# Machine-learning estimates for possibly hypothetical materials (not first-principles results)

We ran ML-PBEsol + SOC on intermetallic Hf₂₄Hg₇Bi [Ia3̄, cubic] and found that its electrical resistivity at 300 K is 107 uOhm cm.

When amorphous Zr69Si21Ga10 is calculated with ML-r2SCAN (remark: a learned potential made the glass), the density (d) is 6.11 g/cm³.

When CdS(0001̄) with an In overlayer is calculated with ML-r2SCAN, the γ_int is -0.13 J/m2.

We ran ML-r2SCAN+rVV10 on a PtTe contact to monolayer SnSe and found that its unrelaxed work of adhesion is 0.42 J/m2.

When Bi₄CuRh₄SnCo₃Te₃Se₈ [R3, rhombohedral] is calculated with ML-r2SCAN+rVV10, the bulk modulus B is 104 GPa.

We ran ML-r2SCAN on intermetallic La₄Cu₄PtRh [C2/m, monoclinic] and found that its plasma frequency is 2.97 eV.

When intermetallic Sc₄Mn₁₀CuIr [P4mm, tetragonal] is calculated with ML-r2SCAN, the plasma frequency is 1.83 eV.

When intermetallic Y₅Ru₂Bi [I4/mcm, tetragonal] is calculated with ML-r2SCAN+rVV10, the bulk modulus B is 68 GPa.